Predictions of a model fitted to DFT for materials that may not exist (not simulated directly)

Calculations on the cubic TiW(111) [bcc (111)]/hexagonal SrP(10-10) contact with ML-r2SCAN+rVV10 with HSE06 band edges (remark: this method failed a lab check) yield a Schottky barrier Φn of 0.27 eV.
Calculations on amorphous SiO2/HfO2 with a mixed-oxide dipole layer (75% Sc, 25% Tc) with ML-r2SCAN (remark: a learned potential made the glass; this method failed a lab check; the HfO2 is largely crystalline) yield a threshold voltage shift of -0.215 V.
Calculations on intermetallic Nb6TiSn (221) [Pm-3] with ML-r2SCAN yield a workfunction of 3.77 eV.
Calculations on intermetallic Ba8Zr3 [C2/m] with ML-r2SCAN yield an E_f of 0.15 eV/atom.
Calculations on B18Nb66W16 metallic glass with ML-r2SCAN (remark: a learned potential made the glass; the modulus is about 15% above a fully relaxed glass's) yield a Young's modulus (Y) of 161 GPa.
Calculations on NaGaTeS [Cc] with ML-HSEsol yield an ε(0) of 8.6.
With ML-r2SCAN+rVV10 with HSE06 band edges, we obtain for orthorhombic BaSiO3(001) on a tetragonal GeO2(100) substrate, coincidence cell 2 a valence band discontinuity ΔEv (positive if higher in BaSiO3) of 0.03 eV.
With ML-r2SCAN+rVV10, we obtain for trigonal SrZn2As2(10-11) grown on monoclinic BiS2(10-1) (remark: this method failed a lab check) a work of separation (WoS) of 0.71 J/m^2.
With ML-r2SCAN+rVV10, we obtain for C2/m Ni3Sn4(001) on Pna21 CdP2(100) (remark: this method failed a lab check) a work of separation (WoS) of 1.08 J/m^2.
Calculations on a neutral Hf vacancy in HgHfSe2 [R-3m] (Hf-rich) with ML-r2SCAN+rVV10 yield a defect formation enthalpy ΔHf of 4.54 eV.
With ML-r2SCAN, we obtain for CaTbIn4Rh6Au6 [Cm] a bulk modulus B of 135 GPa.
Calculations on intermetallic Nb2VIr (112) [P42/mmc] with ML-r2SCAN yield a surface formation energy of 2.87 J/m^2.
Calculations on silver cadmium aluminum telluride (AgCd2AlTe4) [I-4] with ML-HSE06 yield an estimated Eg of 1.75 eV.
Calculations on a neutral vacant oxygen site in lithium manganese titanium oxide (Li5Mn9TiO20) [P-1] (O-rich) with ML-r2SCAN+U yield a defect formation enthalpy ΔHf of 2.68 eV.
With ML-r2SCAN with HSE06 band edges, we obtain for S vacancy in Na3VO3S [P21/m] (remark: further charges may be stable) an E(+/0) - E_VBM of 2.59 eV.
Calculations on intermetallic FePd5Cu4 (102) [P4/mmm] with ML-r2SCAN yield a surface formation energy of 1.72 J/m^2.